Estimates, from a fitted model

# ML-estimated fundamental gap [electronvolts]; ML-estimated maximum zone-centre phonon frequency [cm⁻¹]
S6 Sn1 Te2 Tl2 1.63 350
Ba2TlInTe5 1.00 190
Ca2 Mo2 O10 Ti1 3.64 910
Bi1 Cl9 Dy1 Rb3 3.49 290
Cs4SnPb3Br12 2.05 140
Cu2 O5 Sc2 Se2 Sr3 2.83 610
Tl4Ge0.99Sn0.01S4 2.06 380
GdSc0.96In0.04O3 5.78 660
As2 S6 Sn1 2.08 410
Bi2Se1.01Te1.99 0.25 150
O1 Pb2 Se1 (Fm-3m) 0.67 160
Zn0.99Cd0.01Te 2.26 180
Al1 Cl6 Li1 Rb2 7.39 400
TiGaCoCuO6 2.15 750
Li0.95Zn0.05Ge1.89Ga0.11N3 3.75 860
Ag1 Ge1 In1 S4 2.58 400
HfSe1.78Te0.22 0.75 230
Dy2S16Sr3Ta4 1.47 420
Li3Cd2SbO6 3.67 640
P-1 As2S2O 2.46 670
Sr2.76Ca0.24W2N6 1.91 990
Ag1 Ge1 S4 Y1 2.61 410
Cs2Cd0.19Hg5.81S7 1.64 330
P2 Se6 Si1 2.15 590
Bi3 Ga4 S10 1.84 400
Ag1 In3 Na2 Se6 1.81 230
Ag2 Al2 Cl8 Gd2 Se3 3.32 410
Cu1.74Ag0.26ZnSnS4 1.49 360
ScH3N0.94O0.06Cl3 4.81 2300
C2/c Ba3Eu10Br2O17 2.69 520
Pnma SiCo2Se4 1.04 450
ZnSb1.2Bi0.8O4 2.83 700